Learned estimates of DFT results (not first-principles results):

* CuC₁₀N₄H₄Se₄Cl₂ [#4]: ML-r2SCAN+rVV10 E(next same-spin CB) − E(lowest CB) 0.03 eV
* Co6H6Cl2CuN4 [P21]: ML-r2SCAN+rVV10 E(next same-spin CB) − E(lowest CB) 0.05 eV
* NaGd(SeO4)2 [P21/m]: ML-r²SCAN E(next same-spin CB) − E(lowest CB) 0.21 eV
* Gd₂AsBiO₇ [#74]: ML-r2SCAN+U E(next same-spin CB) − E(lowest CB) 0.65 eV
* K₂CdFeO₄ [#84]: ML-r2SCAN+U E(next same-spin CB) − E(lowest CB) 0.02 eV
* Ba₂Ag₂CuMgCl₁₄ [#15]: ML-r²SCAN E(next same-spin CB) − E(lowest CB) 0.00 eV
* RbCr₃Ag₈Se₃S₆ [#2]: ML-r²SCAN E(next same-spin CB) − E(lowest CB) 0.07 eV
* CaCu3Al2Sb2O12 [Pn-3]: ML-r²SCAN E(next same-spin CB) − E(lowest CB) 0.01 eV
* Sr₅Fe₄S₁₁ [#31]: ML-r2SCAN+rVV10 E(next same-spin CB) − E(lowest CB) 0.01 eV
* Rb₇EuGa₆O₂(PO₄)₈ [#2]: ML-r2SCAN+U E(next same-spin CB) − E(lowest CB) 0.77 eV
* KTlPuCl₆ [#9]: ML-r2SCAN+U+rVV10 E(next same-spin CB) − E(lowest CB) 0.01 eV
* Cs₂UBr₅Cl [#107]: ML-r2SCAN+U E(next same-spin CB) − E(lowest CB) 0.01 eV
* CrSnF₅ [#71]: ML-r2SCAN+U E(next same-spin CB) − E(lowest CB) 0.37 eV
* U7XeBr16F14 [Cmmm]: ML-r2SCAN+rVV10 E(next same-spin CB) − E(lowest CB) 0.03 eV
* NiGaBO₄ [#63]: ML-r2SCAN+U E(next same-spin CB) − E(lowest CB) 0.64 eV
* CaMnAlBO₆ [#2]: ML-r²SCAN E(next same-spin CB) − E(lowest CB) 0.03 eV
* VNpO₄ [#1]: ML-r2SCAN+U E(next same-spin CB) − E(lowest CB) 0.04 eV
* Si₁₀H₂₀Br₂CuN₄O₁₀ [#2]: ML-r2SCAN+rVV10 E(next same-spin CB) − E(lowest CB) 2.14 eV
* Ba₄Ce₂Pt₃O₁₃ [#5]: ML-r2SCAN+U E(next same-spin CB) − E(lowest CB) 0.02 eV
* Na2NiAlF7 [Imma]: ML-r2SCAN+U E(next same-spin CB) − E(lowest CB) 0.01 eV
* Y₆CrSi₂S₁₄ [#1]: ML-r²SCAN E(next same-spin CB) − E(lowest CB) 0.23 eV
* Sr₈NdAl₃Cu₄O₁₈ [#118]: ML-r²SCAN E(next same-spin CB) − E(lowest CB) 0.01 eV
* Mn2(PO4)(OH) [Pnnm]: ML-r2SCAN+U E(next same-spin CB) − E(lowest CB) 0.77 eV
* NiBiP₂O₆ [#13]: ML-r2SCAN+U E(next same-spin CB) − E(lowest CB) 0.02 eV
* Li₇PuSe₆ [#146]: ML-r²SCAN E(next same-spin CB) − E(lowest CB) 0.04 eV
* Sr₃Np₂O₇ [#174]: ML-r²SCAN E(next same-spin CB) − E(lowest CB) 0.01 eV
* CsMoSbO6 [Imma]: ML-r²SCAN E(next same-spin CB) − E(lowest CB) 0.08 eV
* CaEuF₄ [#123]: ML-r²SCAN E(next same-spin CB) − E(lowest CB) 0.93 eV
* PbFe2F6 [C2/m]: ML-r2SCAN+U E(next same-spin CB) − E(lowest CB) 0.61 eV
* Cr₂Ag₂H₂F₁₁ [#146]: ML-r2SCAN+U E(next same-spin CB) − E(lowest CB) 1.13 eV
* Ba₃Mn₃ZnFe₁₀O₂₃ [#2]: ML-r2SCAN+U E(next same-spin CB) − E(lowest CB) 0.07 eV
* Cu3Al13O26H10 [R-3m]: ML-r²SCAN E(next same-spin CB) − E(lowest CB) 0.02 eV